These calculated values have been blurred a little, so none is exact

| Formula | Symmetry | System | Theory | Remark | Result |
|---|---|---|---|---|---|
| theta-Al2O3 | C2/m | single N atom replacing O and substitutional N on the O site side by side | approximate HSE06 | - | association energy for N_O(0) + N_O(0) → N_O–N_O(0) 2.3 eV |
| wurtzite AlN | - | O replacing a N atom paired with the N vacancy | approximate HSE06 | - | (0/-1) level measured from the valence band maximum 5.14 eV |
| polar orthorhombic HfO2 | - | scandium on the hafnium site next to yttrium replacing a hafnium atom | approximate HSE06 | the host may rearrange around Sc_Hf–Y_Hf(0) | 0/-2 charge-state transition energy above the VBM 1.12 eV |
| 4H-SiC | - | nearest-neighbor pair of Ga at a Si site and Cl on the C site | approximate HSE06 | - | binding energy in the neutral charge state 3.37 eV |